Rough figures, taken from calculations and perturbed at random

approximate HSE06 gives titanium replacing a hafnium atom paired with an oxygen interstitial in polar orthorhombic HfO2 a binding energy of the complex formed via Ti_Hf(-1) + O_i(-2) → Ti_Hf–O_i(-3) of -0.03 eV.
approximate HSE06 predicts that the P_Si-V_C pair in 4H-SiC (P63mc) has a Fermi-level-dependent binding energy at mid-gap of 0.62 eV.
approximate HSE06 predicts that a vacancy left by a missing O atom paired with one Si atom in place of a host Al atom at nearest-neighbour distance in θ-Al2O3 has a +1/0 transition level relative to the CBM (downward) of 0.66 eV.
approximate HSE06 predicts that F at an O site paired with Si on the Ga site in beta-Ga2O3 (C2/m) has a charge-conserving binding energy for F_O(+1) + Si_Ga(+1) → F_O–Si_Ga(+2) of -1.07 eV.
approximate HSE06 gives boron at a silicon site next to carbon substituting for oxygen in α-quartz SiO2 an association energy for B_Si(-1) + C_O(0) → B_Si–C_O(-1) of 0.49 eV.
approximate HSE06 gives a nearest-neighbor pair of interstitial Li and Mn substituting for Ga in wurtzite GaN a ε(+1/0) − E_V of 1.27 eV.